Estimated by a model fitted to DFT

With ML-r2SCAN+rVV10, we obtain for the ScRh3(110)/Mo(110) interface an ideal work of separation (W_sep) of 5.01 J/m^2.